Estimated by a model fitted to DFT

orthorhombic V2B3 (111)/hexagonal tungsten carbide (10-10) interface by ML-r²SCAN+rVV10 → ideal work of separation 4.02 J/m^2